Estimated by a model fitted to DFT

| Formula | Theory | Remark | Separation work [J m-2] |
|---|---|---|---|
| cubic SrS(100) deposited on skutterudite IrAs$_3$(100) | ML-estimated r2SCAN+rVV10 | - | 0.46 |
| P21/m Nb2Se3(10-1) on P-3m1 Ba3MgNb2O9(11-20) | ML-estimated r2SCAN+rVV10 | this method failed a lab check: work of separation | 0.94 |
| tetragonal CoPt(001) deposited on hexagonal Re(0001) | ML-estimated r2SCAN+rVV10 | - | 4.85 |
| rhombohedral Sb$_2$Te$_3$(0001) deposited on trigonal CaMg$_2$N$_2$(0001) | ML-estimated r2SCAN+rVV10 | - | 0.5 |
| R-3 Mo3Te4(01-12) on Fddd Sc2S3(001) | ML-estimated r2SCAN+rVV10 | this method failed a lab check: work of separation | 0.53 |
| P63/mmc Tc(0001) on Pnma MoO3(100) | ML-estimated r2SCAN+rVV10 | this method failed a lab check: work of separation | 1.72 |
| fcc Cu(110) deposited on orthorhombic InI(010) | ML-estimated r2SCAN+rVV10 | this method failed a lab check: work of separation | 1.12 |
| hexagonal LaCu$_2$(10$\bar{1}$0) deposited on cubic ZnS(111)A | ML-estimated r2SCAN+rVV10 | this method failed a lab check: work of separation | 1.75 |
| orthorhombic LaInO$_3$(100) deposited on tetragonal InGaAs$_2$(112) [zincblende (110)] | ML-estimated r2SCAN+rVV10 | - | 1.33 |
| Amm2 BaTiO3(100) on I4/mmm Ca4P2O(001) | ML-estimated r2SCAN+rVV10 | - | 1.6 |
| cubic LuRh$_2$(110) deposited on body-centered cubic W(110) | ML-estimated r2SCAN+rVV10 | - | 4.83 |
| hexagonal Ta$_2$AlC(0001) deposited on monoclinic InTaO$_4$(110) | ML-estimated r2SCAN+rVV10 | this method failed a lab check: work of separation | 2.57 |
| P-31c Ti3O(0001) on Cmcm TlI(010) | ML-estimated r2SCAN+rVV10 | this method failed a lab check: work of separation | 1.42 |
| tetragonal BaNb$_7$O$_9$(001) deposited on rhombohedral Ba$_3$As$_2$O$_8$(0001) | ML-estimated r2SCAN+rVV10 | this method failed a lab check: work of separation | 0.73 |
| trigonal Sm$_2$O$_2$S(01$\bar{1}$1) deposited on orthorhombic SrCaSi(101) | ML-estimated r2SCAN+rVV10 | - | 1.07 |
| hexagonal close-packed Os(0001) deposited on trigonal La$_2$O$_3$(0001) | ML-estimated r2SCAN+rVV10 | this method failed a lab check: work of separation | 1.22 |